Machine-learning estimates, not calculations

## hexagonal NbB$_2$ (11$\bar{2}$0)/tetragonal CsN$_3$ (100)
estimated r2SCAN+rVV10 results
remark: this method failed a lab check: work of separation
work of separation: 0.8 J/m²

## emplectite BiCuS$_2$ (001)/orthorhombic Au$_2$O$_3$ (100)
estimated r2SCAN+rVV10 results
work of separation: 1.5 J/m²

## cubic ZnS (111)B/orthorhombic SrGa$_2$Te$_4$ (010)
estimated r2SCAN+rVV10 results
work of separation: 0.7 J/m²

## Pnnm CuSe2(010) on Pbca HfO2(011)
estimated r2SCAN+rVV10 results
remark: this method failed a lab check: work of separation
work of separation: 0.6 J/m²

## P21/c MoO2(10-1) on I4/mcm Hf2Ge(112)
estimated r2SCAN+rVV10 results
work of separation: 3.2 J/m²

## β-DyH$_2$ (111)/chalcopyrite CuInTe$_2$ (001)
estimated r2SCAN+rVV10 results
remark: this method failed a lab check: work of separation
work of separation: 1.2 J/m²

## cubic RuAl (110)/orthorhombic Ni$_2$Si (001)
estimated r2SCAN+rVV10 results
work of separation: 4.2 J/m²

## P42/mnm TaO2(100) on Pbcn V2C(010)
estimated r2SCAN+rVV10 results
work of separation: 3.4 J/m²

## interface between In (101) and La$_2$SiO$_5$ (100)
estimated r2SCAN+rVV10 results
remark: this method failed a lab check: a work of adhesion's change between two substrates
work of separation: 0.7 J/m²

## scheelite-type CaWO$_4$ (101)/orthorhombic SrN$_6$ (113)
estimated r2SCAN+rVV10 results
work of separation: 0.8 J/m²

## Fddd TiSi2(010) on C2/m TiO(001)
estimated r2SCAN+rVV10 results
work of separation: 2.4 J/m²

## R-3m BaGeF6(10-10) on Fm-3m SnTe(100)
estimated r2SCAN+rVV10 results
work of separation: 0.2 J/m²

## hexagonal MnAs (10$\bar{1}$0)/monoclinic NbSb$_2$ (20$\bar{1}$)
estimated r2SCAN+rVV10 results
work of separation: 1.2 J/m²

## Pm-3m ThTe(110) on Pbcn CaNb2O6(100)
estimated r2SCAN+rVV10 results
remark: this method failed a lab check: work of separation
work of separation: 1.4 J/m²

## tetragonal Mo$_5$Si$_3$ (101)/tetragonal Nb$_3$Si$_2$ (110)
estimated r2SCAN+rVV10 results
work of separation: 5.1 J/m²

## Fm-3m Al(100) on Fddd TiGe2(010)
estimated r2SCAN+rVV10 results
work of separation: 1.9 J/m²